Estimates, from a fitted model

# ML-estimated elastic constant C13 [GPa]; ML-estimated thermal conductivity [W/(m K)]
Si0.4Ge0.6O2: 31.4, 8.7
LuSi3Co: 82, 20.1
FeCS3: 19.5, 3.91
RbH<sub>3</sub>: 4.96, 2.52
Sr<sub>3</sub>N: 4.28, 29.6
Ca<sub>2</sub>Si<sub>7</sub>O<sub>16</sub>: 90, 2.99
Zn<sub>2</sub>GeSe<sub>4</sub>: 33.7, 2.66
ClO<sub>3</sub>: 5.6, 2.17
Hg<sub>4</sub>Co<sub>29</sub>Er<sub>3</sub>B<sub>10</sub>: 121, 13.2
Ti<sub>2</sub>Al<sub>0.95</sub>Ga<sub>0.05</sub>C<sub>0.408</sub>N<sub>0.392</sub>: 71, 26.5
In<sub>3</sub>Sc<sub>2</sub>MgSb<sub>3</sub>S<sub>16</sub>: 24.6, 0.96
hexagonal fluorine (P6<sub>3</sub>/mmc, No. 194): 2.27, 2.47
Ga2Mo5P: 157, 13.1
Mg<sub>0.9</sub>Mn<sub>0.1</sub>O<sub>2</sub>H<sub>2</sub>: 12.2, 7.8